Pmc21 ScAlN2(010) [wurtzite (10-10)] on Pna21 CdP2(100), fit 2
functional: ML-r2SCAN+rVV10
remark: this method failed a lab check
ideal work of separation: 1.3 J/m2

Ru(112̄0) contact to GaSe monolayer
functional: ML-r2SCAN+rVV10
unrelaxed work of adhesion: 1.6 J/m2

rhombohedral zinc metasilicate (ZnSiO₃) in R3̄, rhombohedral
functional: ML-HSE06, on the structure from r2SCAN+U
high-frequency dielectric constant: 3.4

TiNb2Cr3 in Cmmm
functional: ML-r2SCAN
shear modulus G: 43 GPa

monoclinic EuHfP₂O₈ in C2/m, monoclinic, at 300 K
functional: ML-r2SCAN
phonon thermal conductivity of the isotopically pure crystal: 2.3 W/m-K

AlP(001)–Ti₃AlC₂ interface
functional: ML-r2SCAN
areal energy density of the interface: -0.4 J/m2

TbSc2Ge3SbRh2 in I4mm
functional: ML-r2SCAN
heat of formation: -0.9 eV per atom

In₀.₅Al₀.₄₃₇₅Ga₀.₀₆₂₅As/Ga₀.₃₇₅In₀.₆₂₅As heterostructure, coherently strained to (001)-oriented InP
functional: ML-HSE06 + spin-orbit coupling
remark: this method failed a lab check
valence band offset (In₀.₅Al₀.₄₃₇₅Ga₀.₀₆₂₅As relative to In₀.₆₂₅Ga₀.₃₇₅As): -0.3 eV

film of rhombohedral LiRhO₂(101̄4) on cubic RbF(100)
functional: ML-r2SCAN+rVV10 with HSE06 band edges
valence band offset (LiRhO₂ relative to RbF): 4.0 eV

β-Ga₂O₃(2̄01)–InBi interface
functional: ML-r2SCAN with HSE06 band edges
remark: this method failed a lab check
electron Schottky barrier: 0.6 eV

Fe₃Zr/a-HfO₂ interface
functional: ML-r2SCAN
remark: a learned potential made the glass; this method failed a lab check
effective work function: 3.7 eV

TaN(110) contact to MoS₂ monolayer
functional: ML-r2SCAN+rVV10 with HSE06 band edges
remark: this method failed a lab check
electron Schottky barrier: 0.5 eV

Mo3P2O2 in R3m
functional: ML-r2SCAN+D4
heat of formation: -1.1 eV per atom

tetragonal Ga₂CoN₃ in P4̄m2, tetragonal
functional: ML-r2SCAN
compression modulus: 196 GPa

(1 0 0) monoclinic SeAg₃Sb₂ surface in C2/m, monoclinic
functional: ML-r2SCAN
surface energy: 0.3 J/m2

monoclinic calcium peroxide (CaO₂) in C2/c, monoclinic, (1 1 0) face, from the bulk band edges
functional: ML-HSE06
VBM depth below vacuum: 6.0 eV